According to ML-r2SCAN, the CsFeO₄Si(010) surface (space group Pnma) has a specific surface energy of 0.6 J/m2.
At the ML-r2SCAN+rVV10 level, the AgGaSb₂Te₂Tl₂(001) surface (space group P-4m2) shows a specific surface energy of 0.3 J/m2.
According to ML-r2SCAN, the ditungsten trinitride(13-2) surface (space group Cm) has a specific surface energy of 2.6 J/m2.
According to ML-r2SCAN, the (10-1) surface of Hf18ScMn3CuHgTe9 (space group C2/m) has a specific surface energy of 0.9 J/m2.